These calculated values have been blurred a little, so none is exact

| crystal | symmetry | system | functional | result |
|---|---|---|---|---|
| polar orthorhombic HfO2 | - | Mg replacing a Hf atom next to Ta at a Hf site | approximate HSE06 | pair binding energy (Mg_Hf(-2) + Ta_Hf(0) → Mg_Hf–Ta_Hf(-2)) 0.27 eV |
| HfZrO4 | Pc | Ta on Hf's site next to Y on Hf's site, an ordered alloy | approximate HSE06 | pair binding energy (Ta_Hf(+1) + Y_Hf(0) → Ta_Hf–Y_Hf(+1)) 0.43 eV |
| monoclinic ZrO2 | - | first-neighbour pair formed by Nb occupying one Zr site and a single H interstitial | approximate HSE06 | binding energy with the Fermi level at the host's own trapped hole's level -0.18 eV |
| α-Al2O3 | - | single La atom replacing Al directly beside a single Zr atom replacing Al | approximate HSE06 | binding energy (positive if they attract) (Fermi level at the valence band's top) -0.25 eV |